Values estimated by a neural network (not calculations):

compound	space group	case	method	remark	result
monoclinic AlO₅W	Pc	-	ML-r2SCAN+rVV10	-	electron effective mass 2.9 m_0
triclinic BGa₂Ge₂O₉Sc	P1̄	-	ML-r2SCAN meta-GGA	-	m_h* 3.7 m_0
glassy (SiO₂)₀.₅₈₁(Al₂O₃)₀.₂₄₃(Sc₂O₃)₀.₁₀₈(TiO₂)₀.₀₆₈	-	-	ML-r2SCAN meta-GGA	a learned potential made the glass	estimated band gap (tail states included) 3.52 eV
orthorhombic Ga₂N₄Sr₃	Pnna	for T = 300 K	ML-r2SCAN meta-GGA	-	lattice contribution to thermal conductivity in the isotopically pure limit 2.71 W/(m K)
amorphous Ta50Hf31Zr19 oxide	-	-	ML-r2SCAN+rVV10	a learned potential made the glass	energy of formation ΔE_f -3.34 eV per atom
monoclinic LiNa₃S₆Zr₂	C2/m	-	ML-r2SCAN+rVV10	-	κ_L (avg., isotopically pure, 300 K, r2SCAN-BTE) 2.31 W/(m K)
a-La₀.₇Si₀.₃O₁.₆₅/InGaAs₂ interface	-	-	ML-r2SCAN with hybrid band edges	a learned potential made the glass; this method failed a lab check	electron tunneling barrier 3.28 eV
trigonal O₄Ti₅Y₅	P3̄m1	(101̄2) surface plane	ML-r2SCAN meta-GGA	-	E_surf 1.34 J m⁻²
rhombohedral La₂O₁₂W₃	R3̄c	(101̄4) surface plane	ML-r2SCAN meta-GGA	-	valence band maximum below the vacuum level 7.58 eV
largely disordered PbTi/a-HfO₂ gate stack, interfacial oxygen 4.5 nm⁻²	-	-	ML-r2SCAN meta-GGA	a learned potential made the glass; this method failed a lab check	effective workfunction Φ_eff 3.90 eV
rhombohedral PPt₃	R3̄m	-	ML-r2SCAN meta-GGA	-	modulus of rigidity 55 GPa
trigonal HfInNaSe₆Te	P312	-	ML-r2SCAN+rVV10	-	modulus of rigidity 16.7 GPa
interface of Ge₁₋ₓSnₓ (x = 0.125) with Si₁₋ₓGeₓ (x = 0.5625) grown on Si₀.₇₅Ge₀.₂₅(001)	-	-	ML-HSE06 + spin-orbit coupling	this method failed a lab check	valence band offset of Ge₀.₈₇₅Sn₀.₁₂₅ with respect to Si₀.₄₃₇₅Ge₀.₅₆₂₅ 0.73 eV
a-Ti₀.₉Y₀.₁O₁.₉₅/4H-SiC interface	-	-	ML-r2SCAN with hybrid band edges	a learned potential made the glass; this method failed a lab check	electron tunneling barrier -0.43 eV
orthorhombic Cd₆Ti₂V₅W₅	Amm2	-	ML-r2SCAN meta-GGA	-	plasma frequency 2.77 eV
rhombohedral CH₃O₃PPb	R3̄	H interstitial, defect formation energy minimized over growth conditions	ML-r2SCAN with HSE06 band edges	further charges may be stable	formation energy ΔE_f with the Fermi level at the center of the bandgap 1.24 eV
tetragonal Bi₄Ca₂Ir₃Rh	P4̄m2	-	ML-r2SCAN meta-GGA	-	plasma frequency 3.44 eV
tetragonal Hf₆P₆PdTi₂	P4/mbm	(2 1 1) surface plane	an ML model of the study of adsorption in HSE06+D4 (starting from r2SCAN's structures)	-	ΔE_ads(HCOO) at the HSE06-D4 level -3.70 eV
rhombohedral Mg₂O₆SrTe	R3̄	for T = 300 K	ML-r2SCAN meta-GGA	-	lattice contribution to thermal conductivity in the isotopically pure limit 5.7 W/(m K)
P21/c As2Se3(010) on Pnma LaYO3(100)	-	-	ML-r2SCAN+rVV10 with HSE06 band edges	-	valence band offset of As₂Se₃ with respect to LaYO₃ 1.41 eV
monoclinic O₃Rb₃SeV	P2₁/m	Se vacancy	ML-DD-RSH-CAM	further charges may be stable	charge-state transition level (+/0) referenced to the VBM 3.58 eV
glassy As₇Sb₃₃Te₃₇S₂₃ (at.%)	-	-	an ML model of a learned potential	-	ρ_mass 5.28 g cm⁻³
Ru(101̄1)/HfS₂ monolayer junction	-	-	ML-r2SCAN+rVV10 with HSE06 band edges	this method failed a lab check	electron injection barrier 0.49 eV
triclinic CuGe₄O₁₂Y₂	P1̄	-	ML-r2SCAN meta-GGA	-	m_h* 11.1 m_0